crystal  space group  method  bulk modulus [GPa]
BeCaGe  P6̄m2  ML-DFT (r2SCAN)  63